Estimated by a model fitted to DFT

Calculations on In on Hf's site next to interstitial vanadium (V, which isn't a vacancy) in monoclinic HfO2 (P21/c) with surrogate HSE06 yield a complex binding energy (positive = bound) for In$_{Hf}^{1-}$ + vanadium$_{i}^{2+}$ ⇌ (In$_{Hf}$-vanadium$_{i}$)$^{1+}$ of 0.84 eV.